- Ba(110) on ThO₂(110) (fluorite type): ML-r2SCAN+rVV10 (remark: this method failed a lab check) work of adhesion (at most twice the metal's surface energy) 0.83 J/m²